Approximate values from a learned model for possibly hypothetical materials

* YRh3SnB (Cmcm): ML-r2SCAN meta-GGA plasma frequency 2.94 eV
* NiVTi2 (P4/mmm): ML-r2SCAN meta-GGA plasma frequency 3.13 eV
* Hf2TaNbGe2 (Immm): ML-r2SCAN meta-GGA plasma frequency 4.15 eV
* YRu3B4 (Cmcm): ML-r2SCAN meta-GGA plasma frequency 2.65 eV
* Ta2Ti6SnN6O (Cmmm): an ML model of the bands' velocities (r2SCAN, with PBEsol's spin-orbit correction) plasma energy in r2SCAN 3.89 eV
* La12Sb2As5Se5 (P2/m): ML-r2SCAN+rVV10 plasma frequency 3.14 eV
* PtLuB3 (Cmcm): ML-r2SCAN meta-GGA plasma frequency 3.58 eV
* MgAgZn2 (P2/m): ML-r2SCAN meta-GGA plasma frequency 7.77 eV
* Bi5Sn11Ti3Ba2 (P2_1/m): ML-r2SCAN meta-GGA plasma frequency 2.40 eV
* Mn5Zr2B4 (Fmmm): ML-r2SCAN meta-GGA plasma frequency 2.62 eV
* AuCuIn9La3 (Immm): ML-r2SCAN meta-GGA plasma frequency 3.20 eV
* Sc6Ti7Al7Ga9Fe (P1): ML-r2SCAN meta-GGA plasma frequency 1.78 eV
* SrCa3Al2Si6Pd2Pt6 (I4/mmm): ML-r2SCAN meta-GGA plasma frequency 4.31 eV
* ScSrRu2Si2 (P4mm): ML-r2SCAN meta-GGA plasma frequency 2.92 eV
* MgTi2V4Pt8Au (R-3m): ML-r2SCAN meta-GGA plasma frequency 2.52 eV
* Ti3Nb2Zn3 (Immm): ML-r2SCAN meta-GGA plasma frequency 2.97 eV
* VNi4Sn2Pt18 (Pm): ML-r2SCAN meta-GGA plasma frequency 2.93 eV
* Ni3Zn20Al3NbSc4 (P-3m1): ML-r2SCAN meta-GGA plasma frequency 3.08 eV
* Co4Ni (I4/mmm): ML-r2SCAN meta-GGA plasma frequency 7.52 eV
* La2Zn4NiAu (Amm2): ML-r2SCAN meta-GGA plasma frequency 3.50 eV
* Y10Sb3Pt7 (Cc): ML-r2SCAN meta-GGA plasma frequency 1.65 eV
* AlRh4Ca2Si3 (P-4m2): ML-r2SCAN meta-GGA plasma frequency 4.17 eV
* Y3SbS2 (Immm): ML-r2SCAN+rVV10, from the Fermi surface mean plasma frequency 4.61 eV
* Ti2MnSe6 (P-3m1): ML-r2SCAN+rVV10 plasma frequency 1.46 eV
* TaSc2Ba3O9 (P-3m1): ML-r2SCAN meta-GGA plasma frequency 1.32 eV
* PbGa5Sc6 (Immm): ML-r2SCAN meta-GGA plasma frequency 3.55 eV
* Sn3NiPr (I4mm): ML-r2SCAN meta-GGA plasma frequency 4.02 eV
* Ni2Ca8As (P3m1): ML-r2SCAN+rVV10 plasma frequency 1.96 eV
* Zn2Rh4TiMg (I4/mmm): ML-r2SCAN meta-GGA plasma frequency 4.89 eV
* TiNi2Cu (P4/mmm): ML-r2SCAN meta-GGA plasma frequency 4.17 eV
* La4Mg3NiAg4Sb8 (Cmmm): ML-r2SCAN+rVV10 plasma frequency 1.98 eV
* In3PtRh2 (P-3m1): ML-r2SCAN meta-GGA plasma frequency 5.21 eV